Predictions of a model fitted to DFT for possibly hypothetical materials

Calculations on the (001) surface of PTe [P4/nmm] with ML-r2SCAN+D4 yield a WF of 4.41 eV.
Calculations on amorphous Nb68Ge32 oxide with ML-r2SCAN+rVV10 (remark: a learned potential made the glass) yield a ΔE_f of -2.50 eV/atom.
With ML-r²SCAN, we obtain for P and Pt on each other's sites in Pt3P7 [P1] (charge: 0) an energy required to interchange two atoms on nearby lattice sites of 3.13 eV.
With ML-r²SCAN, we obtain for intermetallic SrZrAgAu [P4mm, tetragonal] a bulk modulus B_0 of 65 GPa.
Calculations on amorphous ZrO2 covered by AgTa3 with ML-r²SCAN (remark: a learned potential made the glass) yield a work per unit area to separate the interface without relaxation of 1.98 J/m2.
With ML-r2SCAN+U, we obtain for MnFeHf2O6 [C2/c] a m_e* of 1.61 m0.
With ML-r²SCAN, we obtain for Al0.94B0.06O1.5 glass (remark: a learned potential made the glass) a static relative permittivity of 8.2.
With ML-r2SCAN with HSE06 band edges, we obtain for LaPd3 on GaAs(110) (remark: this method failed a lab check) an n-SBH of 0.69 eV.
With ML-HSE06, we obtain for Cd3CsF21K2Zr3 [P2/c, monoclinic] an optical permittivity ε_opt of 2.18.
With ML-r2SCAN+rVV10 with HSE06 band edges, we obtain for Cu3Au(111) on a MgWO4(−111) substrate an n-SBH of 0.84 eV.
With ML-r²SCAN, we obtain for intermetallic Er6Al4Cu16Pd [Pmm2, orthorhombic] an average linear thermal expansivity at T = 300 K of 13.7 10⁻⁶/K.
With ML-PBEsol, we obtain for zirconium molybdenum carbide (Zr2MoC2) [P4/nmm, tetragonal] a bulk resistivity at room temperature of 21.3 uOhm cm.
Calculations on the (11-20) surface of Rb2RhF6 [P-3m1] (from the bulk band edges) with ML-r²SCAN yield an IP of 7.01 eV.
With ML-r²SCAN, we obtain for a dilute Al impurity in iridium [Fm-3m, cubic] an enthalpy of solution from the pure element of -1.69 eV.
With ML-r2SCAN+U, we obtain for cobalt titanium oxide (CoTi2O4) [I41/a, tetragonal] (remark: without LO-TO splitting) a maximum zone-center phonon frequency (no LO-TO splitting) of 653 cm⁻¹.
Calculations on iron bromide (FeBr) [P63mc, hexagonal] with ML-r²SCAN yield an optical permittivity ε_opt of 4.94.